CaSi6N8 (Imm2) by ML-r²SCAN → largest longitudinal d 6.8 pC/N
Al4GaZn4 (C2/m) by ML-r²SCAN → interband ε2 (1.5 eV) 27.0
Ge2PO4I (P21/c) by ML-r²SCAN → predicted band gap with spin-orbit coupling 3.13 eV
Rh3SnBa4 (P-3m1) by ML-r²SCAN → elastic constant (C12) 26 GPa
CrScSeO6 (P-31c) by ML-HSE06 → predicted least direct gap 3.72 eV
ordered SrIn0.5Ga1.5Sn2 (P-4m2) by ML-r²SCAN → longitudinal sound speed 3.12 km/s
Sc7Sb2P2 (Imm2) by ML-r²SCAN → width of hyperbolic range 0.000 eV
Pd4MgY5 (P4/mmm) by ML-r²SCAN → Poisson ratio 0.330
La2Pd5Zn (P-6m2) by ML-r²SCAN → mean sound speed 2.10 km/s
Hf6CuN4 (P3m1) by ML-r²SCAN → volume 13.7 Å³ per atom
ordered BSe0.5S0.5 (P-3m1) by ML-r²SCAN → vibrational free energy (600 K) -11 meV/atom
In2BeTe2Se2 (P1) by ML-r²SCAN → r2SCAN gap without the coupling 1.47 eV
AuGaSiF6 (P-1) by ML-r2SCAN shifted to the HSE06 gap → refractive index at long wavelengths 1.67
K6HCl5 (C2/m) by ML-r2SCAN+rVV10 → hole density of states mass 17.2 m_e
Sc4Fe3Ir (Pmmm) by ML-r²SCAN → states at Fermi level with spin-orbit coupling 0.82 per eV per atom
ordered Sn2.25Ge0.75O5F (P4mm) by ML-r2SCAN+U → hole density of states mass 3.57 m_e